Estimates from a network trained on simulations for possibly hypothetical materials:

ML-r2SCAN gives rhodium in nickel at 500 K a Gibbs free energy of grain boundary segregation of -0.26 eV.

ML-r2SCAN gives the interface between PdIn and β-Ga$_2$O$_3$(100) an interface energy of 1.21 J/m2.

ML-r2SCAN gives Ti6Co2Ir (Immm) an estimated E$_{gap}$ of 0.00 eV.

ML-r2SCAN gives the interface between Ta$_3$Sc and Al$_2$O$_3$ (remark: a learned potential made the glass; this method failed a lab check) an effective gate work function φ$_m$,eff of 3.58 eV.

ML-HSE06 gives Ag$_7$B$_8$InO$_{32}$Zn$_{16}$ (#121) an enthalpy of formation of -1.52 eV/atom.

ML-r2SCAN with HSE06's shift predicts that amorphous Al52La34Si14 oxynitride with 20% N (remark: a learned potential made the glass; this method failed a lab check) has an estimated optical gap E$_{opt}$ from Tauc extrapolation of 4.60 eV.

ML-r2SCAN gives HgNi$_3$Te$_2$ (#194) a shear modulus of 17.8 GPa.

ML-HSE06 predicts that a (10$\bar{1}$)-oriented Hf$_7$O$_{16}$Sn surface (#3) (from the bulk band edges) has an ionisation energy of 7.33 eV.

ML-r2SCAN gives Ca6Mg3Mo2WO18 (P4mm) an optical dielectric constant calculated with r2SCAN of 4.16.

ML-r2SCAN with HSE06 band edges gives Si on Te's site in Nb2SiTe4 (P21/c) (remark: further charges may be stable) a (0/-) defect level above the top of the valence band of 0.15 eV.

ML-r2SCAN+rVV10 gives Sr3PCl3 (P-3m1) (at 300 K) a lattice thermal conductivity κ$_{pure}$ of isotopically pure material of 2.08 W/(m·K).

ML-r2SCAN+rVV10 predicts that Mo(111) grown on Ru(0001) (remark: this method failed a lab check) has a work of separation of 4.67 J/m2.